At the ML-r2SCAN+rVV10 level, Sr(111) on RuO2(101) (rutile structure) (remark: this method failed a lab check) shows a work of separation of 3.23 J/m².

At the ML-r2SCAN level, the c-BN (001)/Y5Sn3 interface shows an interface energy of 2.80 J/m².

According to ML-RPBE, the (101) surface of Ga3Al8CoO18 in P21/m has an adsorption energy of CO by RPBE of -0.95 eV.

According to ML-r2SCAN+rVV10 with HSE06 band edges, the Cu (110)–GaS monolayer interface (remark: this method failed a lab check) has an electron barrier of 0.51 eV.

At the ML-r2SCAN level, the (10-12) surface of Ge3PbTi2O9 in P-3m1 (from the bulk band edges) shows an ionization potential of 5.85 eV.

According to ML-r2SCAN, the (0 0 1) surface plane of LaMnC in P4/nmm has a surface energy of 0.58 J/m².

According to ML-r2SCAN with HSE06 band edges, a substitutional iron impurity at the silicon site (Fe_Si) in ZnSiN2 (zinc silicon nitride) in Pna21 (remark: further charges may be stable) has a transition level above valence band (0/-1) of 1.79 eV.

According to ML-r2SCAN+rVV10 with HSE06 band edges, P-3m1 CaI2(0001) on Pnma GdAlO3(110), fit 2 (remark: 4f levels left out) has a valence offset (film less substrate) of 0.41 eV.